crystal & space group & system & method & result \\
\hline
Sr6MnCu & Imm2 & - & ML-r2SCAN meta-GGA & formation enthalpy 0.09 eV per atom \\
Hg2AsS2(10-1) surface & C2/m & from the bulk band edges & ML-r2SCAN+rVV10 & valence band maximum below the vacuum level 5.37 eV \\
Cs2GeI6 & Fm-3m & - & ML-HSE06 hybrid DFT & predicted energy band gap 0.40 eV \\
ZrTiFe6Co6As8 & P-43m & - & ML-r2SCAN+rVV10 & predicted energy band gap 0.00 eV \\
Cu7MnGa10O24 & C2/m & - & ML-r2SCAN meta-GGA & modulus of rigidity (G) 70 GPa \\
MgNiSi & I4_1md & - & ML-r2SCAN meta-GGA & plasma frequency ωp 4.45 eV \\
AcTaO & Cmcm & - & ML-r2SCAN meta-GGA & plasma frequency ωp 3.39 eV \\
SrAl2Cu2 & C2/m & - & ML-HSE06 hybrid DFT & predicted energy band gap 0.00 eV \\